Estimates for ideal, clean interfaces

Compound	Method	Remark	W_sep [J/m2]
L12 VRh3(100)/trigonal SiO2(10-10)	surrogate r2SCAN+rVV10	this method failed a lab check: work of separation	3.02
fcc Al(110)/cubic DyH2(111)	surrogate r2SCAN+rVV10	-	1.4
hexagonal TiB2(10-12)/pyrite-type PdAs2(100)	surrogate r2SCAN+rVV10	-	3.14
orthorhombic FeB(210)/hexagonal WC(10-10)	surrogate r2SCAN+rVV10	-	4.03
hexagonal MnSb(10-10)/CsCl-type LiTl(110)	surrogate r2SCAN+rVV10	-	1.13
P63/mmc Zr(10-10) on Pnma SrH2(100)	surrogate r2SCAN+rVV10	this method failed a lab check: work of separation	1.72
monoclinic SrGa4O7(001)/cubic Ca3SnO(110)	surrogate r2SCAN+rVV10	-	2.01
P63/mmc Cd(0001) on P41212 SiO2(001)	surrogate r2SCAN+rVV10	this method failed a lab check: work of separation	0.78
C15 ScNi2(111)/tetragonal LaCuOSe(102)	surrogate r2SCAN+rVV10	this method failed a lab check: work of separation	1.59
fcc Au(111)/hexagonal YB2(11-20)	surrogate r2SCAN+rVV10	-	2.86
Im-3m Ta(110) on Fm-3m InTe(100)	surrogate r2SCAN+rVV10	-	2.43
Fm-3m TiN(100) on P63/mmc K3Sb(10-11)	surrogate r2SCAN+rVV10	this method failed a lab check: work of separation	0.35
WO2(111) with a La(111) overlayer	surrogate r2SCAN+rVV10	this method has passed no lab check, and failed one on pairs that react	2.19
B2 ErMg(110)/tetragonal AlInP2(100) [zincblende (110)]	surrogate r2SCAN+rVV10	this method failed a lab check: work of separation	2.13
C49 ZrSi2(010)/MAX-phase Ti2AlN(0001)	surrogate r2SCAN+rVV10	-	5.34
P3221 SiO2(10-10) on P2/c YTaO4(001)	surrogate r2SCAN+rVV10	-	3.36